LiMnO₅As (No. 2) by ML-r²SCAN+U -> bulk modulus K 107 GPa
silver rhenium fluoride (Ag₂ReF₆) (No. 164) by ML-DFT-r2SCAN -> bulk modulus K 44.0 GPa
intermetallic LiCu₂Au₈ (No. 12) by ML-r²SCAN+rVV10 -> bulk modulus K 147 GPa
intermetallic BaPtBi (No. 62) by ML-r²SCAN+rVV10 -> bulk modulus K 63 GPa
intermetallic ScAl₄ (No. 71) by ML-DFT-r2SCAN -> bulk modulus K 88 GPa
Ga₂Mn₃As₂O₁₂ (No. 2) by ML-r²SCAN+U -> bulk modulus K 138 GPa
intermetallic Sr₂Sn₃ (No. 63) by ML-DFT-r2SCAN -> bulk modulus K 35.8 GPa
intermetallic LaMoGa (No. 62) by ML-DFT-r2SCAN -> bulk modulus K 82 GPa